Estimates, from a fitted model

# ML-estimated band-gap energy [eV]; ML-estimated Debye temperature Θ_D [kelvin]; ML-estimated bulk modulus B [GPa]; ML-estimated room-temperature thermal conductivity [W/(m K)]; ML-estimated mean atomic volume [Å³]
K0.92Rb0.08InSi2S6: 3.07 246 25.6 1.16 24.0
AgGe3La3Se4Te7: 0.92 187 39.1 0.51 29.7
monoclinic Cl6ErRb3 (P2_1/c, no. 14): 6.69 166 16.4 0.87 33.7
Na0.1Cs1.9Hg3Sn2S8: 2.54 149 20.8 0.452 29.2
orthorhombic BiEuO9Te2 (Pnma, no. 62): 3.11 331 93 2.27 13.69
monoclinic Na4.95S0.05GeAs3 (P2_1/c, no. 14): 1.25 252 27.1 1.23 24.5
Pb0.5Rb0.5Se: 1.10 151 28.0 0.69 31.8
Al3NaTe5: 2.39 168 22.4 1.30 31.0